Crystal  Symmetry  System  Theory  Remark  Result
La₆Si₂Ni₇Pt₃ (0 0 1)  C2/m  -  ML-DFT (r2SCAN)  -  work function Φ 2.55 eV
β-Al0.25In0.25Ga1.5O3/β-Al0.75In0.5Ga0.75O3 on β-AlIn0.25Ga0.75O3(010)  -  -  an ML model of a dielectric-dependent hybrid+SOC  this method failed a lab check  conduction band offset Ec(β-Al₀.₇₅In₀.₅Ga₀.₇₅O₃) − Ec(β-Al₀.₂₅In₀.₂₅Ga₁.₅O₃) -0.04 eV
Mg₃HgS₄  Pmn2₁  Hg-on-Mg antisite defect  ML-r²SCAN+rVV10 with HSE06 band edges  further charges may be stable  (0/+) donor level above the valence band 0.33 eV
BaW₂TeO₉  P2₁  Ir-for-W substitution, in the growth regime where the defect forms most readily  ML-r²SCAN with HSE06 band edges  further charges may be stable  formation energy with the Fermi level at midgap 1.83 eV